Estimates for ideal, clean interfaces

ML-r2SCAN+rVV10 gives a zirconium diboride (0001)/TmAu (110) stack an ideal work of separation (W$_{sep}$) of 3.61 J/m^2.

ML-r2SCAN+rVV10 predicts that an aluminum (110)/ThRh$_3$ (111) stack has an ideal work of separation (W$_{sep}$) of 3.62 J/m^2.

ML-r2SCAN+rVV10 predicts that Pm-3m TmAu(111) on P-6m2 TaN(11-20) has an ideal work of separation (W$_{sep}$) of 3.17 J/m^2.

ML-r2SCAN+rVV10 gives P63/mmc Cr2AlC(0001) on I-4 Ti3Ge(101) an ideal work of separation (W$_{sep}$) of 4.53 J/m^2.

ML-r2SCAN+rVV10 predicts that a CdZnTe$_2$ (100) [zincblende (110)]/copper germanium selenide (010) stack has an ideal work of separation (W$_{sep}$) of 0.33 J/m^2.

ML-r2SCAN+rVV10 predicts that a beryllium (0001)/iridium (100) stack has an ideal work of separation (W$_{sep}$) of 5.52 J/m^2.

ML-r2SCAN+rVV10 gives a zinc diselenide (100)/magnesium hydride (110) stack an ideal work of separation (W$_{sep}$) of 0.53 J/m^2.

ML-r2SCAN+rVV10 gives a tetrapalladium sulfide (001)/LiPb (01$\bar{1}$2) stack an ideal work of separation (W$_{sep}$) of 2.41 J/m^2.

ML-r2SCAN+rVV10 gives Pm-3m NbO(100) on I4/mmm BaO2(110) (remark: this method failed a lab check: work of separation) an ideal work of separation (W$_{sep}$) of 4.27 J/m^2.

ML-r2SCAN+rVV10 predicts that a ruthenium aluminide (110)/Bi$_2$Te$_2$Se (0001) stack (remark: this method failed a lab check: work of separation) has an ideal work of separation (W$_{sep}$) of 1.35 J/m^2.

ML-r2SCAN+rVV10 gives a lanthanum oxyorthosilicate (10$\bar{1}$)/bismuth oxychloride (001) stack an ideal work of separation (W$_{sep}$) of 0.34 J/m^2.

ML-r2SCAN+rVV10 gives a molybdenum phosphide (10$\bar{1}$1)/HgCdO$_2$ (100) stack (remark: this method failed a lab check: work of separation) an ideal work of separation (W$_{sep}$) of 2.09 J/m^2.

ML-r2SCAN+rVV10 predicts that a barium hexafluorosilicate (10$\bar{1}$0)/cesium lead fluoride (100) stack has an ideal work of separation (W$_{sep}$) of 0.38 J/m^2.

ML-r2SCAN+rVV10 gives Pm-3n Nb3Sn(110) on Fm-3m Ca(100) an ideal work of separation (W$_{sep}$) of 1.99 J/m^2.

ML-r2SCAN+rVV10 gives a LuIr$_2$ (111)/Nb$_2$Se (100) stack an ideal work of separation (W$_{sep}$) of 3.1 J/m^2.

ML-r2SCAN+rVV10 predicts that a niobium-germanium (110)/silica (001) [I$\bar{4}$2d] stack (remark: this method failed a lab check: work of separation) has an ideal work of separation (W$_{sep}$) of 2.72 J/m^2.

ML-r2SCAN+rVV10 gives I4/mcm Hf2Si(211) on Fm-3m BaSe(100) (remark: this method failed a lab check: work of separation) an ideal work of separation (W$_{sep}$) of 1.04 J/m^2.

ML-r2SCAN+rVV10 predicts that Ima2 Ba2In2O5(100) on I4/mmm Ba2SnO4(001) has an ideal work of separation (W$_{sep}$) of 1.16 J/m^2.

ML-r2SCAN+rVV10 predicts that a Ni$_5$Ge$_3$ (100)/silver (100) stack has an ideal work of separation (W$_{sep}$) of 2.34 J/m^2.

ML-r2SCAN+rVV10 predicts that Pm-3m TbHg(110) on Fm-3m Ag(111) has an ideal work of separation (W$_{sep}$) of 2.1 J/m^2.

ML-r2SCAN+rVV10 predicts that a Ti$_3$AlC (100)/hexagonal cobalt (0001) stack has an ideal work of separation (W$_{sep}$) of 4.22 J/m^2.

ML-r2SCAN+rVV10 predicts that a sodium bromide (100)/copper indium telluride (001) stack has an ideal work of separation (W$_{sep}$) of 0.13 J/m^2.

ML-r2SCAN+rVV10 predicts that P63/mmc InSe(0001) on I222 Ag2BaSnSe4(010) has an ideal work of separation (W$_{sep}$) of 0.22 J/m^2.

ML-r2SCAN+rVV10 predicts that a BaMg$_2$As$_2$ (0001)/ε-GaSe (0001) stack has an ideal work of separation (W$_{sep}$) of 0.35 J/m^2.

ML-r2SCAN+rVV10 gives a CaTi$_2$O$_4$ (001)/ferroelectric orthorhombic zirconia (100) stack (remark: this method failed a lab check: work of separation) an ideal work of separation (W$_{sep}$) of 1.5 J/m^2.

ML-r2SCAN+rVV10 gives a tin (100)/PdHg (110) stack an ideal work of separation (W$_{sep}$) of 1.63 J/m^2.

ML-r2SCAN+rVV10 gives Pm-3m TiTc(110) on I-42d AgInTe2(110) (remark: this method failed a lab check: work of separation) an ideal work of separation (W$_{sep}$) of 1.96 J/m^2.

ML-r2SCAN+rVV10 predicts that Pm-3m ThRh3(100) on R-3 Mo3Te4(01-12) has an ideal work of separation (W$_{sep}$) of 2.52 J/m^2.

ML-r2SCAN+rVV10 gives P63/mmc TaS2(0001) on Fm-3m ScSb(100) an ideal work of separation (W$_{sep}$) of 0.68 J/m^2.

ML-r2SCAN+rVV10 predicts that a Ta$_5$B$_6$ (010)/rubidium hexachlorotellurate (100) stack (remark: this method failed a lab check: work of separation) has an ideal work of separation (W$_{sep}$) of 0.43 J/m^2.

ML-r2SCAN+rVV10 gives an AgLaOS (001)/cubic cadmium sulfide (100) stack an ideal work of separation (W$_{sep}$) of 1.41 J/m^2.

ML-r2SCAN+rVV10 predicts that a hafnium pentatelluride (010)/rhodium (110) stack has an ideal work of separation (W$_{sep}$) of 2.04 J/m^2.